Output of a DFT surrogate for known or invented materials.

1. crystalline MoN on amorphous SiO2: ML-DFT (r2SCAN) (remark: a learned potential made the glass) work of separation with slabs frozen at the interface geometry 1.12 J m⁻²
2. Sr$_3$Al on top of a-SiO$_2$: ML-DFT (r2SCAN) (remark: a learned potential made the glass) work of separation with slabs frozen at the interface geometry 2.85 J m⁻²
3. AlZr on top of a-ZrO$_2$: ML-DFT (r2SCAN) (remark: a learned potential made the glass) work of separation with slabs frozen at the interface geometry 3.04 J m⁻²
4. NbIn on amorphous Al2O3: ML-DFT (r2SCAN) (remark: a learned potential made the glass) work of separation with slabs frozen at the interface geometry 0.57 J m⁻²
5. RuW on top of a-ZrO$_2$, with 2 O/nm² at the interface: ML-DFT (r2SCAN) (remark: a learned potential made the glass) work of separation with slabs frozen at the interface geometry 3.00 J m⁻²
6. Co$_3$Fe on top of a-SiO$_2$: ML-DFT (r2SCAN) (remark: a learned potential made the glass) work of separation with slabs frozen at the interface geometry 1.12 J m⁻²
7. Ni$_3$Ta on top of a-Al$_2$O$_3$: ML-DFT (r2SCAN) (remark: a learned potential made the glass) work of separation with slabs frozen at the interface geometry 1.80 J m⁻²
8. GaTi on amorphous Al2O3 with 2 O/nm² between them: ML-DFT (r2SCAN) (remark: a learned potential made the glass) work of separation with slabs frozen at the interface geometry 2.13 J m⁻²
9. TiNi on top of a-SiO$_2$: ML-DFT (r2SCAN) (remark: a learned potential made the glass) work of separation with slabs frozen at the interface geometry 2.23 J m⁻²
10. crystalline HfTi on top of a-HfO$_2$, with 2 O/nm² at the interface: ML-DFT (r2SCAN) (remark: a learned potential made the glass) work of separation with slabs frozen at the interface geometry 4.06 J m⁻²
11. largely disordered Zr$_3$Zn on top of a-Al$_2$O$_3$: ML-DFT (r2SCAN) (remark: a learned potential made the glass) work of separation with slabs frozen at the interface geometry 3.62 J m⁻²
12. V$_3$Tc on top of a-SiO$_2$: ML-DFT (r2SCAN) (remark: a learned potential made the glass) work of separation with slabs frozen at the interface geometry 2.21 J m⁻²
13. Ta$_3$La on top of a-Al$_2$O$_3$: ML-DFT (r2SCAN) (remark: a learned potential made the glass) work of separation with slabs frozen at the interface geometry 2.34 J m⁻²
14. crystalline HfNb on amorphous HfSiO4 with 4.5 O/nm² between them: ML-DFT (r2SCAN) (remark: a learned potential made the glass) work of separation with slabs frozen at the interface geometry 2.07 J m⁻²
15. Sn$_3$Ir on top of a-SiO$_2$: ML-DFT (r2SCAN) (remark: a learned potential made the glass) work of separation with slabs frozen at the interface geometry 0.04 J m⁻²
16. largely disordered AuRu on top of a-Al$_2$O$_3$, with 4.5 O/nm² at the interface: ML-DFT (r2SCAN) (remark: a learned potential made the glass) work of separation with slabs frozen at the interface geometry 1.82 J m⁻²
17. Y$_3$Nb on top of a-Al$_2$O$_3$: ML-DFT (r2SCAN) (remark: a learned potential made the glass) work of separation with slabs frozen at the interface geometry 3.91 J m⁻²
18. Os$_3$Nb on top of a-ZrO$_2$: ML-DFT (r2SCAN) (remark: a learned potential made the glass) work of separation with slabs frozen at the interface geometry 2.98 J m⁻²
19. largely disordered Sc$_3$Pt on top of a-HfO$_2$: ML-DFT (r2SCAN) (remark: a learned potential made the glass) work of separation with slabs frozen at the interface geometry 4.28 J m⁻²
20. crystalline MoZrN$_2$ on top of a-HfO$_2$, with 2 O/nm² at the interface: ML-DFT (r2SCAN) (remark: a learned potential made the glass) work of separation with slabs frozen at the interface geometry 4.17 J m⁻²
21. crystalline Ta3Ti on amorphous ZrO2: ML-DFT (r2SCAN) (remark: a learned potential made the glass) work of separation with slabs frozen at the interface geometry 3.95 J m⁻²
22. BaNb on top of a-Al$_2$O$_3$: ML-DFT (r2SCAN) (remark: a learned potential made the glass) work of separation with slabs frozen at the interface geometry 2.17 J m⁻²
23. AlCd on top of a-ZrO$_2$: ML-DFT (r2SCAN) (remark: a learned potential made the glass) work of separation with slabs frozen at the interface geometry 1.57 J m⁻²
24. Re3Bi on amorphous HfO2: ML-DFT (r2SCAN) (remark: a learned potential made the glass) work of separation with slabs frozen at the interface geometry 0.18 J m⁻²